* tetragonal NdSF(111) surface (#129), from the bulk band edges: ML-r2SCAN (remark: 4f levels left out) valence band maximum below the vacuum level 5.20 eV
* amorphous Zr59Pt26Y10Hf5 oxynitride with 17% N: ML-r2SCAN+rVV10 (remark: a learned potential made the glass) formation energy -2.95 eV atom⁻¹
* RuAl(110) deposited on lithium niobate-type LiTaO3(10−10): ML-r2SCAN+rVV10 (remark: this method failed a lab check) work of interfacial separation per unit area 1.33 J/m^2
* triclinic Ca2(Se2O5)(SeO3) (#2), (010) slab, from the bulk band edges: ML-r2SCAN valence band maximum below the vacuum level 6.71 eV